Q: What does ML-r2SCAN+rVV10 give for BiSc₃Ge₁₂Se₁₈ in R3̄, #148?
A: The B_0 is 40.3 GPa.

Q: What does ML-r2SCAN give for Ga8PtSe4S3 in P-6?
A: The B_0 is 37.8 GPa.